# Neural-network predictions for possibly hypothetical materials

With ML-r2SCAN+rVV10, we obtain for GaAl6Sb7 [P6_3, #173] a predicted band gap Eg of 1.21 eV.